{"compound": "MnV6Ga5", "space_group": "Cmmm", "method": "ML-r2SCAN, quasi-harmonic to first order", "mean linear thermal expansion at 300 K by r2SCAN [10⁻⁶/K]": 12}
{"compound": "Cu₂SiO₄", "space_group": "P2/c, no. 13", "method": "ML-r2SCAN, quasi-harmonic to first order", "mean linear thermal expansion at 300 K by r2SCAN [10⁻⁶/K]": 8}
{"compound": "MgCaSrBr₆", "space_group": "P3̄1c, no. 163", "method": "ML-r2SCAN+rVV10, quasi-harmonic to first order", "mean linear thermal expansion at 300 K by r2SCAN [10⁻⁶/K]": 19}
{"compound": "Co₃Ga₁₀Mn₂Ca₅", "space_group": "P321, no. 150", "method": "ML-r2SCAN, quasi-harmonic to first order", "mean linear thermal expansion at 300 K by r2SCAN [10⁻⁶/K]": 16}
{"compound": "PdHgCs₂F₆", "space_group": "Fm3̄m, no. 225", "method": "ML-r2SCAN, quasi-harmonic to first order", "mean linear thermal expansion at 300 K by r2SCAN [10⁻⁶/K]": 14}
{"compound": "CsB₄O₆", "space_group": "P2₁/c, no. 14", "method": "ML-r2SCAN, quasi-harmonic to first order", "mean linear thermal expansion at 300 K by r2SCAN [10⁻⁶/K]": 11}
{"compound": "La₂MgCBi", "space_group": "P4/mmm, no. 123", "method": "ML-r2SCAN+rVV10, quasi-harmonic to first order", "mean linear thermal expansion at 300 K by r2SCAN [10⁻⁶/K]": 11}
{"compound": "Ga₃Rh", "space_group": "P3̄, no. 147", "method": "ML-DFT-r2SCAN", "mean linear thermal expansion at 300 K [ppm/K]": 13}
{"compound": "FeB4", "space_group": "Pnnm", "method": "ML-DFT-r2SCAN", "mean linear thermal expansion at 300 K [ppm/K]": 6}
{"compound": "Li3Y2Zn4Sn", "space_group": "Cmmm", "method": "ML-DFT-r2SCAN", "mean linear thermal expansion at 300 K [ppm/K]": 20}
{"compound": "Co₆ZrAs₄", "space_group": "P6̄m2, no. 187", "method": "ML-r2SCAN, quasi-harmonic to first order", "mean linear thermal expansion at 300 K by r2SCAN [10⁻⁶/K]": 12}
{"compound": "CoScTeO₆", "space_group": "P6₃22, no. 182", "method": "ML-r2SCAN, quasi-harmonic to first order", "mean linear thermal expansion at 300 K by r2SCAN [10⁻⁶/K]": 5}
{"compound": "Ag₂GeS₃", "space_group": "Cmc2₁, no. 36", "method": "ML-DFT-r2SCAN", "mean linear thermal expansion at 300 K [ppm/K]": 7}
{"compound": "TaZrB₄", "space_group": "P4/mmm, no. 123", "method": "ML-DFT-r2SCAN", "mean linear thermal expansion at 300 K [ppm/K]": 6}
{"compound": "Cr₃Ta₃C₂N", "space_group": "P2/m, no. 10", "method": "ML-r2SCAN, quasi-harmonic to first order", "mean linear thermal expansion at 300 K by r2SCAN [10⁻⁶/K]": 6}
{"compound": "Y4C3", "space_group": "I-43d", "method": "ML-r2SCAN, quasi-harmonic to first order", "mean linear thermal expansion at 300 K by r2SCAN [10⁻⁶/K]": 10}